Machine-learning estimates, not calculations

Task: estimate the ML-estimated r2SCAN+rVV10 result for C2/m Ni3Sn4(001) on Pm-3m BaSnO3(100) (remark: this method failed a lab check: work of separation).
Answer: work of separation per unit area 1.57 J/m²

Task: estimate the ML-estimated r2SCAN+rVV10 result for Ni5Ge3 (110)/Y3Ge4 (001).
Answer: work of separation per unit area 2.55 J/m²

Q: What does ML-estimated r2SCAN+rVV10 give for P63/mmc Nb2GaC(10-10) on Pm-3m Ba3SnO(110)?
A: The work of separation per unit area is 1.01 J/m².

Task: estimate the ML-estimated r2SCAN+rVV10 result for Ag2BaSnS4 (100)/Sr2NI (0001).
Answer: work of separation per unit area 0.76 J/m²

Q: What does ML-estimated r2SCAN+rVV10 give for hexagonal C (0001)/NbGe2 (0001)?
A: The work of separation per unit area is 0.55 J/m².

Task: estimate the ML-estimated r2SCAN+rVV10 result for Ni3P (110)/LuNiSb (110) (remark: this method failed a lab check: work of separation).
Answer: work of separation per unit area 2.4 J/m²

Q: What does ML-estimated r2SCAN+rVV10 give for Ta2Te3 (20-1)/ZrNi3 (0001)?
A: The work of separation per unit area is 1.44 J/m².

Task: estimate the ML-estimated r2SCAN+rVV10 result for LiPd (10-10)/NbIr (110).
Answer: work of separation per unit area 4.05 J/m²

Q: What does ML-estimated r2SCAN+rVV10 give for Sr(111) on Ta-ended TaN(0001) (ε-TaN structure) (remark: this method has passed no lab check, and failed one on pairs that react)?
A: The interface separation energy is 2.7 J/m².

Task: estimate the ML-estimated r2SCAN+rVV10 result for Immm LiC(101) on P21/c Ba2Bi2O5(100).
Answer: work of separation per unit area 0.48 J/m²

Q: What does ML-estimated r2SCAN+rVV10 give for Fm-3m K2SnCl6(110) on P-43m Cu3NbSe4(110)?
A: The work of separation per unit area is 0.27 J/m².

Q: What does ML-estimated r2SCAN+rVV10 give for Pm-3m HoMg(100) on I4/m Nb5Se4(110)?
A: The work of separation per unit area is 2.01 J/m².

Q: What does ML-estimated r2SCAN+rVV10 give for Ti2GaC (10-10)/Co2Si (101)?
A: The work of separation per unit area is 3.06 J/m².

Q: What does ML-estimated r2SCAN+rVV10 give for Y2BiO2 (001)/LaCuOS (001) (remark: this method failed a lab check: work of separation)?
A: The work of separation per unit area is 1.98 J/m².

Q: What does ML-estimated r2SCAN+rVV10 give for CaHCl (001)/Cu2ZnGeS4 (001)?
A: The work of separation per unit area is 0.38 J/m².

Task: estimate the ML-estimated r2SCAN+rVV10 result for La2GeI2 (0001)/GaAs (111)B.
Answer: work of separation per unit area 0.2 J/m²

Task: estimate the ML-estimated r2SCAN+rVV10 result for Nb3S4 (10-10)/BaBr2 (100) (remark: this method failed a lab check: work of separation).
Answer: work of separation per unit area 0.8 J/m²

Task: estimate the ML-estimated r2SCAN+rVV10 result for Ni2In3 (0001)/CaZn2P2 (0001) (remark: this method failed a lab check: work of separation).
Answer: work of separation per unit area 1.22 J/m²

Q: What does ML-estimated r2SCAN+rVV10 give for YCu5 (0001)/Ti2AlN (0001)?
A: The work of separation per unit area is 4.38 J/m².

Q: What does ML-estimated r2SCAN+rVV10 give for Pnma Fe3C(010) on R-3c Ga2O3(10-11) (remark: this method failed a lab check: work of separation)?
A: The work of separation per unit area is 2.87 J/m².

Task: estimate the ML-estimated r2SCAN+rVV10 result for ScTe (10-11)/HoRh (110).
Answer: work of separation per unit area 1.87 J/m²

Q: What does ML-estimated r2SCAN+rVV10 give for rhombohedral Ga2O3 (0001)/GeSb2Te4 (0001)?
A: The work of separation per unit area is 0.4 J/m².

Task: estimate the ML-estimated r2SCAN+rVV10 result for NiSi2 (111)/Ta5B6 (010).
Answer: work of separation per unit area 3.36 J/m²

Task: estimate the ML-estimated r2SCAN+rVV10 result for Bi2Ir2O7 (100)/triclinic HfZrO4 (001) [baddeleyite (001)] (remark: this method failed a lab check: work of separation).
Answer: work of separation per unit area 1.15 J/m²

Q: What does ML-estimated r2SCAN+rVV10 give for Sc5Ge3 (0001)/Ti (0001)?
A: The work of separation per unit area is 3.42 J/m².

Task: estimate the ML-estimated r2SCAN+rVV10 result for LaSe (100)/CaBr2 (010) (remark: this method failed a lab check: work of separation).
Answer: work of separation per unit area 0.54 J/m²

Q: What does ML-estimated r2SCAN+rVV10 give for HfW2 (110)/In4Te3 (010) (remark: this method failed a lab check: work of separation)?
A: The work of separation per unit area is 2.12 J/m².

Task: estimate the ML-estimated r2SCAN+rVV10 result for Bi2Ir2O7 (111)/BaSiF6 (11-20) (remark: this method failed a lab check: work of separation).
Answer: work of separation per unit area 0.57 J/m²

Task: estimate the ML-estimated r2SCAN+rVV10 result for LaGaO3 (110)/AlInN2 (010) [wurtzite (10-10)].
Answer: work of separation per unit area 1.69 J/m²

Q: What does ML-estimated r2SCAN+rVV10 give for the Ce (111)/V-terminated SrVO3 (001) (cubic perovskite type) interface (remark: this method has passed no lab check, and failed one on pairs that react)?
A: The interface separation energy is 3.01 J/m².

Q: What does ML-estimated r2SCAN+rVV10 give for TaN (10-11) [P-6m2]/YScO3 (001) (remark: this method failed a lab check: work of separation)?
A: The work of separation per unit area is 2.53 J/m².

Q: What does ML-estimated r2SCAN+rVV10 give for Cd (0001)/HfSi2 (010)?
A: The work of separation per unit area is 2.06 J/m².